Estimates from a network trained on simulations.

ML-r²SCAN+rVV10 predicts that glassy B0.57Al0.43O1.5 (remark: a learned potential made the glass) has a density of 2.4 g/cm³.
ML-r²SCAN, with HSE06's ε∞ gives Sc3Ta3Ti3Fe3O22 [P1, no. 1] a static dielectric constant of 34.
ML-r²SCAN+rVV10 gives fcc Ac (100) deposited on orthorhombic LaGaO3 (100) (remark: this method failed a lab check) a work of separation of 2.0 J/m².
ML-HSE06 gives KSbF5·H2O [Cm] an estimated band gap of 5.0 eV.
ML-r²SCAN+rVV10 gives a bilayer of (IO)2SeO4 (remark: this method failed a lab check) a work of separation of 0.39 J/m².
ML-r2SCAN predicts that a Lu/a-Al2O3 gate stack (remark: a learned potential made the glass) has a unrelaxed work of separation of 4.6 J/m².
ML-PBEsol predicts that the (11-23) surface of La3MnPt8 [R3m] has a surface energy of 1.5 J/m².
ML-HSE06 with spin–orbit coupling predicts that In0.125Ga0.875As/Si0.875Ge0.09375Sn0.03125 on GaAs(001) (remark: this method failed a lab check) has an electron barrier from the first layer into the second of -0.3 eV.
ML-RPBE predicts that the (21-30) surface of V2MoN3 [P-6m2] has an adsorption energy of H by RPBE of -0.8 eV.
ML-r2SCAN predicts that Mg3Ti3Re2Mo3O25 [P312, no. 149] has a mean linear thermal expansion at 300 K of 11 ppm/K.
ML-r2SCAN predicts that CaAlGe [P6_3/mmc, no. 194] has a shear modulus of 39 GPa.
ML-r²SCAN+rVV10 gives 1L MoSSe (S side down) in contact with Pb (110) a unrelaxed work of separation of 0.5 J/m².
ML-r2SCAN gives Cs2Rb5SrIn2Br11 [I-4m2] an electronic permittivity by r2SCAN of 2.9.
ML-r²SCAN+rVV10 predicts that monoclinic ZrO2 (111) deposited on cubic InP (110) (remark: this method failed a lab check) has a work of separation of 0.6 J/m².
ML-r2SCAN gives elpasolite Rb2NaGdF6 a hole mass of 10 m_e.
ML-r2SCAN gives the (0 1 1) facet of Y2Mg5Sc5Zn12 [Cccm, no. 66] a surface energy of 1.3 J/m².